Estimates, from a fitted model

Columns: ML-estimated Debye temperature [kelvin]; ML-estimated formation energy [eV per atom]; ML-estimated mean atomic volume [Å³]
ZnPd3I = 180 -0.47 18.6
Hf2PtSr = 190 -0.55 24
NiDyGe3 (space group No. 194) = 300 -0.60 17.7
Hf2Al0.3Sn0.7C = 370 -0.8 16.8
Ag2SnSrSe4 (space group No. 23) = 160 -0.77 27
Hg(ScO2)2 = 370 -2.9 12.9
Ti0.92Hf0.08 = 350 -0.03 18.0
La6Ge17Pd6 = 280 -0.74 20
Co0.3Si2N0.7 = 670 -0.30 13.2
LaAl4As2Rh = 350 -0.8 19.4
Nb0.776Ti0.024RbSb (space group No. 216) = 150 -0.37 33
HfO2Si = 420 -2.7 13.4
In2CuSe4 = 200 -0.55 26
CuRbF3 = 300 -2.4 14.4
SnRh2Sc = 340 -1.0 16.1
Nb0.61Mo0.39B2 (space group No. 191) = 820 -0.61 8.7
FeMn3 = 430 -0.05 12.2
LuSnRh2 (space group Fm-3m) = 290 -0.9 17.2
ZrCr = 300 -0.04 17.4
CuGe = 330 0.00 15.1
Yb3Li3NaF13 = 380 -3.8 11.7
SrTe2P4 = 230 -0.56 26
IrSi0.96Ge0.04 = 310 -0.67 14.0
CaSb2Ni2 = 250 -0.57 19.7
Cr2Si0.03B0.97 = 800 -0.31 9.7
Ta2V3.5Si0.5 = 360 -0.22 15.0
Hg3Ho = 140 -0.45 22
Sr3Ta2CdO9 (space group P-3m1) = 360 -3.1 13.7
KNi2 = 260 0.13 17.9
Li0.88Nb3O0.47N3.53 = 480 -1.3 10.7
Dy1.9La0.1Ni2Sn = 250 -0.60 20
Cu3CdSe4 (space group No. 2) = 210 -0.29 22